# Output of a DFT surrogate for real and hypothetical materials (not simulated directly)

We ran ML-r2SCAN+rVV10 on tetragonal ScVO4(100)/cubic Si(100), fit 3 (remark: this method failed a lab check) and found that its W_sep is 1.23 J/m². We ran ML-r2SCAN+rVV10 on monoclinic SrBi2O4(100)/rhombohedral RbLaO2(10-14) (remark: this method failed a lab check) and found that its W_sep is 0.37 J/m². When rhombohedral Ni3S2(10-11)/fcc Pt(111) is calculated with ML-r2SCAN+rVV10 (remark: this method failed a lab check), the W_sep is 2.36 J/m². When orthorhombic Sr2Sn(100)/hexagonal WSe2(0001), fit 2 is calculated with ML-r2SCAN+rVV10 (remark: this method failed a lab check), the W_sep is 0.54 J/m². We ran ML-r2SCAN+rVV10 on cubic LiCl(100)/hexagonal MoN(10-10) (remark: this method failed a lab check) and found that its W_sep is 0.83 J/m². When cubic BaF2(111)/cubic BaNbO3(100) is calculated with ML-r2SCAN+rVV10 (remark: this method failed a lab check), the W_sep is 1.04 J/m². When tetragonal Ba4As2O(101)/hexagonal WSe2(0001), fit 2 is calculated with ML-r2SCAN+rVV10 (remark: this method failed a lab check), the W_sep is 0.40 J/m². We ran ML-r2SCAN+rVV10 on monoclinic TaSe3(10-1)/orthorhombic RuSb2(010) (remark: this method failed a lab check) and found that its W_sep is 0.35 J/m². When P-4m2 Ga2AsP(112) [zincblende (110)] on Pm-3m SrZrO3(110) is calculated with ML-r2SCAN+rVV10 (remark: this method failed a lab check), the W_sep is 1.41 J/m². When C2/m CuAl(11-2) on Pnma Sr3GeO(100) is calculated with ML-r2SCAN+rVV10 (remark: this method failed a lab check), the W_sep is 1.45 J/m². We ran ML-r2SCAN+rVV10 on Heusler Co2MnGe(111)/cubic Ge(100) (remark: this method failed a lab check) and found that its W_sep is 3.57 J/m². When P63/mmc ScAl3C3(10-12) on P42/mnm FeF2(101) is calculated with ML-r2SCAN+rVV10 (remark: this method failed a lab check), the W_sep is 1.95 J/m².